RaMn3(P2O7)2 (space group P2_1/c, #14) / ML-r2SCAN+U / bulk elastic modulus 80 GPa
FeTiNbO6 (space group P2_1/c, #14) / ML-DFT-r2SCAN / bulk elastic modulus 204 GPa